A fitted model's guesses for known or invented materials (not calculations):

Cr3Rh gate on a-ZrO2 | ML-r²SCAN (remark: a learned potential made the glass) | ideal work of separation with unrelaxed surfaces: 2.9 J/m2